{"compound": "Ga₃Zn₃Y₂Sr₈", "space_group": "P4₂/mmc", "method": "ML-DFT-r2SCAN", "localized surface plasmon resonance quality factor −ε1/ε2 at 633 nm": 0.46}
{"compound": "MgCo2Sb3As3", "space_group": "P63/mcm", "method": "ML-r²SCAN+rVV10", "localized surface plasmon resonance quality factor −ε1/ε2 at 633 nm": 0.01}
{"compound": "Co₂MgB₄N₅", "space_group": "Ima2", "method": "ML-DFT-r2SCAN", "localized surface plasmon resonance quality factor −ε1/ε2 at 633 nm": 0.00}
{"compound": "Al₁₉Co₆", "space_group": "C2/m", "method": "ML-DFT-r2SCAN", "localized surface plasmon resonance quality factor −ε1/ε2 at 633 nm": 0.00}
{"compound": "LuSc₂Ge₂Ir₃", "space_group": "P4/mbm", "method": "ML-DFT-r2SCAN", "localized surface plasmon resonance quality factor −ε1/ε2 at 633 nm": 0.01}
{"compound": "Rh₃Ir₃Nb₂ScMg₃", "space_group": "R3m", "method": "ML-DFT-r2SCAN", "localized surface plasmon resonance quality factor −ε1/ε2 at 633 nm": 0.00}
{"compound": "Au₂Ag₃O₅", "space_group": "I4/mmm", "method": "ML-DFT-r2SCAN", "localized surface plasmon resonance quality factor −ε1/ε2 at 633 nm": 0.04}
{"compound": "NbCo2Mo3PdRu", "space_group": "P4/mmm", "method": "ML-DFT-r2SCAN", "localized surface plasmon resonance quality factor −ε1/ε2 at 633 nm": 0.14}